{"compound": "non-crystalline Si₂₄.₃Zn₇.₃Al₃.₃Hf₁.₅O₆₃.₇", "method": "ML-DFT (r2SCAN)", "remark": "a learned potential made the glass", "static dielectric constant": 5.67}
{"compound": "lead titanate", "space_group": "P4mm", "system": "neutral Pb-site vacancy, Pb-rich growth conditions", "method": "ML-DFT (r2SCAN)", "defect formation energy [eV]": 4.27}
{"compound": "non-crystalline (Nb₀.₅₈Ta₀.₄₂)₂O₅", "method": "ML-DFT (r2SCAN)", "remark": "a learned potential made the glass", "static dielectric constant": 21.9}
{"compound": "K₄Sb₃PSe₆S₂", "space_group": "Cm", "method": "ML-r2SCAN+rVV10", "formation energy from the elements [eV atom⁻¹]": -0.79}
{"compound": "Al₂InP₅AuN₁₁ (22-1)", "space_group": "P1", "method": "ML-DFT (r2SCAN)", "surface energy [J m⁻²]": 1.50}
{"compound": "MnTiZrO₆", "space_group": "P-42₁m", "method": "ML-DFT (r2SCAN)", "G [GPa]": 113}
{"compound": "stack with Ga oxide between amorphous SiO₂ and amorphous HfO₂", "method": "ML-DFT (r2SCAN)", "remark": "a learned potential made the glass; this method failed a lab check; the HfO2 is largely crystalline", "gate threshold voltage shift [V]": 0.134}
{"compound": "non-crystalline IGTO (Sn:In:Ga = 73:17:10)", "method": "ML-r2SCAN+rVV10", "remark": "a learned potential made the glass", "elastic modulus (E) [GPa]": 126}
{"compound": "TaVB₄ (10-12)", "space_group": "P6/mmm", "method": "ML-DFT (r2SCAN)", "DFT-r2SCAN adsorption energy of atomic sulfur [eV]": -2.13}
{"compound": "Sr₄Cr₂US₉ (10-10)", "space_group": "P321", "system": "from the bulk band edges", "method": "ML-r2SCAN+rVV10", "E_vac − E_VBM [eV]": 4.15}
{"compound": "ordered Hf₀.₁₂₅Zr₀.₈₇₅O₂", "space_group": "Immm", "system": "neutral O-site vacancy, O-rich growth conditions", "method": "ML-DFT (r2SCAN)", "defect formation energy [eV]": 6.39}
{"compound": "Ti₄GaC₂S", "space_group": "P4/mmm", "method": "ML-r2SCAN+D4", "bulk modulus B [GPa]": 169}
{"compound": "RaV₄O₁₀", "space_group": "Cm", "method": "ML-r2SCAN+U", "remark": "without LO-TO splitting", "highest-frequency Γ mode without LO–TO splitting [1/cm]": 964}
{"compound": "Al₃O₃(BO₃)", "space_group": "P6₃/m", "system": "(0001) facet", "method": "ML-DFT (r2SCAN)", "E_vac − E_VBM [eV]": 6.98}
{"compound": "single-layer Bi₂Se₃ in contact with Ru(10-10)", "method": "ML-r2SCAN+rVV10", "ideal work of separation (unrelaxed) [J m⁻²]": 4.36}
{"compound": "amorphous SiO2/HfO2 with an oxide layer of 50% Gd and 50% Eu", "method": "ML-DFT (r2SCAN)", "remark": "a learned potential made the glass; this method failed a lab check; the HfO2 is largely crystalline", "gate threshold voltage shift [V]": -0.445}
{"compound": "P-43m Cu3TaTe4(100) on I41/a HfGeO4(001)", "method": "ML-r2SCAN+rVV10", "remark": "this method failed a lab check", "ideal work of separation [J m⁻²]": 0.51}
{"compound": "film of crystalline Ti₃WN₄ on Al₂O₃, with 7 interfacial O atoms per nm²", "method": "ML-DFT (r2SCAN)", "remark": "a learned potential made the glass", "work of separation W_sep without relaxation [J m⁻²]": 3.84}
{"compound": "GaBi3O8", "space_group": "Ibam", "method": "ML-r2SCANh", "predicted energy band gap [eV]": 0.72}
{"compound": "ReCoP (210)", "space_group": "Pnma", "method": "ML-DFT (r2SCAN)", "electron work function [eV]": 4.77}
{"compound": "Ni₃Sn₄Pd₂Rh₅ (010)", "space_group": "Cmmm", "method": "ML-DFT (LDA)", "electron work function [eV]": 4.86}
{"compound": "Zr₂Al₂In₅Sb", "space_group": "P-4m2", "method": "ML-DFT (r2SCAN)", "plasma frequency [eV]": 3.90}
{"compound": "ordered Al₀.₇₅Ga₀.₂₅Zn₀.₇₅Cd₀.₂₅CuS₃", "space_group": "P-4", "method": "ML-DFT (r2SCAN)", "formation energy from the elements [eV atom⁻¹]": -0.88}
{"compound": "film of cubic Mg₂Si(110) on trigonal Cs₂PtC₂(10-10)", "method": "ML-r2SCAN+rVV10", "remark": "this method failed a lab check", "ideal work of separation [J m⁻²]": 0.27}
{"compound": "Al₃Sc(111)/Y₂SiO₅(−111) (X2 oxyorthosilicate type) stack", "method": "ML-r2SCAN+rVV10 with HSE06 band edges", "n-SBH [eV]": 2.32}
{"compound": "Sc3Mn2NiGe3", "space_group": "Amm2", "method": "ML-DFT (r2SCAN)", "formation energy from the elements [eV atom⁻¹]": -0.73}
{"compound": "CsKLi₄O₃", "space_group": "C2/c", "method": "ML-DFT (r2SCAN)", "static dielectric constant κ": 10.7}
{"compound": "amorphous Al60Si27La13 oxynitride with 50% N", "method": "ML-DFT (r2SCAN)", "remark": "a learned potential made the glass", "static dielectric constant": 11.7}
{"compound": "N₁₀H₂₂", "space_group": "P4₂/mnm", "method": "ML-r2SCAN+rVV10", "electron effective mass m* [m_0]": 0.57}
{"compound": "LiY₅Mg₃S₁₁", "space_group": "Im-3", "method": "ML-hybrid DFT (HSE06)", "predicted energy band gap [eV]": 3.01}
{"compound": "Ca3HfTi2N6", "space_group": "C2/m", "system": "(001) surface", "method": "ML-DFT (r2SCAN)", "surface energy [J m⁻²]": 1.51}
{"compound": "Rh6BaZn", "space_group": "C2/m", "method": "ML-DFT (r2SCAN)", "G [GPa]": 54}